ML-r2SCAN predicts that hexagonal lithium niobium hydride Li₂NbH₆ (space group P-62m, #189) has a shear modulus G of 39.2 GPa.
ML-r2SCAN predicts that monoclinic intermetallic Y₂Zr₃Rh₂ (space group C2/m, #12) has a shear modulus G of 34.0 GPa.
ML-r2SCAN gives SrDy4Sc7Au64 (space group P1) a shear modulus G of 24.4 GPa.
ML-PBEsol gives rhombohedral Y₂MnFe₄Co₅Ru (space group R-3m, #166) a shear modulus G of 63 GPa.
ML-r2SCAN+rVV10 predicts that triclinic AgSnBi₂CO₆ (space group P-1, #2) has a shear modulus G of 18.4 GPa.
ML-r2SCAN+U gives monoclinic MnFePoSb₅O₁₈ (space group Cc, #9) a shear modulus G of 90 GPa.
ML-r2SCAN+rVV10 gives tetragonal intermetallic LaCoPd (space group P4/nmm, #129) a shear modulus G of 20.9 GPa.
ML-r2SCAN predicts that trigonal calcium platinum boride CaPt₆B₄ (space group P-3m1, #164) has a shear modulus G of 41.9 GPa.
ML-r2SCAN predicts that tetragonal Zn₂InSiP₄ (space group I-42m, #121) has a shear modulus G of 30.2 GPa.
ML-r2SCAN gives tetragonal Y₆Sc₃FeCu₄Ni₂Pt₂ (space group P4/mmm, #123) a shear modulus G of 33.0 GPa.
ML-r2SCAN predicts that hexagonal intermetallic Sc₂RuZn₃ (space group P6₃/mmc, #194) has a shear modulus G of 49 GPa.
ML-r2SCAN gives tetragonal barium silver oxide BaAg₂O₄ (space group I4₁/a, #88) a shear modulus G of 31.8 GPa.
ML-r2SCAN+rVV10 gives Cs2RhTe (space group Cmcm) a shear modulus G of 7.9 GPa.
ML-r2SCAN predicts that HfVSe (space group P4/nmm) has a shear modulus G of 41.9 GPa.
ML-r2SCAN gives orthorhombic zirconium iron carbide Zr₃FeC (space group Cmcm, #63) a shear modulus G of 63 GPa.
ML-r2SCAN predicts that triclinic lanthanum titanium nickel carbide La₈TiNi₇C₁₆ (space group P-1, #2) has a shear modulus G of 62 GPa.